Rough figures, taken from calculations and perturbed at random.

Q: What is the approximate r2SCAN+rVV10 with HSE06 band edges valence band lineup (HgI2 measured from InSe) for 1L-InSe/1L-HgI2 (remark: this method failed a lab check: barrier for holes)? A: about -0.01 eV.
Q: What is the approximate HSE06 + SOC valence band lineup (GaAs measured from Hg0.3125Zn0.6875S) for the GaAs–Zn0.6875Hg0.3125S heterointerface (substrate: GaAs(110))? A: about 1.17 eV.
Approximate hybrid DFT (HSE06) predicts the (+3/+2) level's depth below the conduction band minimum for N on O's site next to Sr on Zr's site in monoclinic ZrO2 (P21/c) to be about 3.69 eV.
Approximate hybrid DFT (HSE06) puts the pair binding energy for neutral defects (energy released on pairing) for the (Si_Zr + Si_Zr) complex in monoclinic zirconium oxide (P21/c) at 1.06 eV.
We consider Cr migration by the interstitial mechanism in BeO (P63mc, wurtzite, charge +3, unpaired electrons: 3), for which the approximate hybrid DFT (HSE06) migration energy in the (0 0 1) plane is 1.93 eV.
Checked the approximate DFT (r2SCAN) relative energy of the most stable configuration found at 4.37 Å separation (q = 0, closest pair set to zero) for the (Mg_Al + Zr_Al) complex in aluminum nitride and got about 0.33 eV.
Checked the approximate hybrid DFT (HSE06) ΔEm for 3D migration for S migration by the interstitial mechanism in C (Fd-3m, diamond-cubic, charge 0) and got 4.04 eV.
Our approximate DFT (r2SCAN) estimate of the migration energy in the (0 0 1) plane for N migration by the interstitial mechanism in SrTiO3 (I4/mcm, tetragonal, charge +3) is about 0.48 eV.
